Estimates for ideal, clean interfaces

[ML-predicted r²SCAN+rVV10] Fm-3m Li2Te(110) on Fm-3m SrSe(100): work of separation = 0.59 J/m²
[ML-predicted r²SCAN+rVV10] trigonal lanthanum oxide (0001) covered by tetragonal tantalum arsenide (103) (remark: this method failed a lab check: work of separation): work of separation = 1.15 J/m²
[ML-predicted r²SCAN+rVV10] tetragonal zirconia(101) covered by rhombohedral Sb2Te2Se(0001): work of separation = 0.34 J/m²
[ML-predicted r²SCAN+rVV10] rhombohedral RbHoO2(10-11) covered by cubic zinc selenide (110): work of separation = 0.74 J/m²
[ML-predicted r²SCAN+rVV10] titanium disilicide (010) (Cmcm) covered by C15 NdPt2(100): work of separation = 3.54 J/m²
[ML-predicted r²SCAN+rVV10] Pm-3m SrMg(111) on Fd-3m Si(111) (remark: this method failed a lab check: work of separation): work of separation = 2.47 J/m²
[ML-predicted r²SCAN+rVV10] orthorhombic Ag3PSe4(010) covered by cubic MgPd(110) (remark: this method failed a lab check: work of separation): work of separation = 1.28 J/m²
[ML-predicted r²SCAN+rVV10] aluminum(111) in contact with calcium molybdate (001) (remark: this method failed a lab check: a work of adhesion's change between two substrates): work of separation = 0.8 J/m²
[ML-predicted r²SCAN+rVV10] P4/mmm NbIr(101) on I4/mcm Ta5Si3(101): work of separation = 4.75 J/m²
[ML-predicted r²SCAN+rVV10] P63mc Ru7B3(10-10) on I4/mmm Na2HgO2(001) (remark: this method failed a lab check: work of separation): work of separation = 0.98 J/m²
[ML-predicted r²SCAN+rVV10] orthorhombic barium chloride (100) covered by cubic LiZn(100) (remark: this method failed a lab check: work of separation): work of separation = 0.46 J/m²
[ML-predicted r²SCAN+rVV10] potassium(110) in contact with polar orthorhombic hafnia-structured zirconia(210) (remark: this method failed a lab check: a work of adhesion's change between two substrates): work of separation = 0.77 J/m²
[ML-predicted r²SCAN+rVV10] cubic potassium chloride (100) covered by cubic lanthanum monotelluride (100) (remark: this method failed a lab check: work of separation): work of separation = 0.49 J/m²
[ML-predicted r²SCAN+rVV10] cubic barium stannate (100) covered by half-Heusler LiAlGe(110): work of separation = 1.91 J/m²
[ML-predicted r²SCAN+rVV10] pyroxene-type BiGaO3(001) covered by CsCl-type TbZn(110) (remark: this method failed a lab check: work of separation): work of separation = 2.32 J/m²
[ML-predicted r²SCAN+rVV10] orthorhombic YGe(111) covered by tetragonal dititanium nitride (110): work of separation = 2.63 J/m²
[ML-predicted r²SCAN+rVV10] magnesium(0001) in contact with O-terminated PtCoO2(0001) (remark: this method has passed no lab check, and failed one on pairs that react): work of separation = 4.54 J/m²
[ML-predicted r²SCAN+rVV10] F-43m GaN(110) on Pnma SrTa2O6(001): work of separation = 1.22 J/m²
[ML-predicted r²SCAN+rVV10] trigonal titanium diselenide (0001) covered by cubic MgAu(111): work of separation = 1.14 J/m²
[ML-predicted r²SCAN+rVV10] P6/mmm NbB2(10-11) on P4/mbm Mo3B2(110): work of separation = 5.31 J/m²
[ML-predicted r²SCAN+rVV10] Pbcn Mo2C(101) on I41/amd GdVO4(100) (remark: this method failed a lab check: work of separation): work of separation = 1.68 J/m²
[ML-predicted r²SCAN+rVV10] tantalum nitride (10-10) (P-62m) covered by orthorhombic Zr3AlN(001): work of separation = 4.07 J/m²
[ML-predicted r²SCAN+rVV10] Pm-3m NdB6(111) on P-3m1 Ba5Nb4O15(0001) (remark: this method failed a lab check: work of separation): work of separation = 1.04 J/m²
[ML-predicted r²SCAN+rVV10] platinum(001) in contact with sodium chloride (001) (remark: this method failed a lab check: a work of adhesion's change between two substrates): work of separation = 0.59 J/m²
[ML-predicted r²SCAN+rVV10] tetragonal lithium hydroxide (001) covered by orthorhombic antiperovskite Sr3SiO(100): work of separation = 0.62 J/m²
[ML-predicted r²SCAN+rVV10] Im-3m V(111) on P-31c Ti6O(0001): work of separation = 4.38 J/m²
[ML-predicted r²SCAN+rVV10] silver(111) in contact with divanadium carbide (111) (remark: this method has passed no lab check, and failed one on pairs that react): work of separation = 2.39 J/m²
[ML-predicted r²SCAN+rVV10] P42/mnm IrO2(101) on C2/m TaSb2(10-1): work of separation = 2.36 J/m²
[ML-predicted r²SCAN+rVV10] R-3m Bi(0001) on Cmcm NbB(111): work of separation = 1.55 J/m²
[ML-predicted r²SCAN+rVV10] δ-NbN(100) covered by cubic MgPd(111): work of separation = 1.9 J/m²
[ML-predicted r²SCAN+rVV10] D03 LaMg3(111) covered by hexagonal ruthenium(10-11): work of separation = 3.6 J/m²
[ML-predicted r²SCAN+rVV10] monoclinic CuAl(001) covered by β-Mo2N(001): work of separation = 2.78 J/m²